| formula | symmetry | theory | mean polar LO phonon energy [meV] |
|---|---|---|---|
| Ca2OSe | P4/nmm | ML-r2SCAN+rVV10 and r2SCAN | 41.4 |